Machine-learning estimates, not calculations

InGaZnO4 (P2/m), As on Zn's site next to B on In's site, an ordered alloy by estimated HSE06 -> complex binding energy for total charge +2 0.46 eV
wurtzite ZnO (P63mc), O on Zn's site next to interstitial H by ML-estimated HSE06 -> binding energy (positive if they attract) (O_Zn(+1) + H_i(+1) → O_Zn–H_i(+2)) 0.69 eV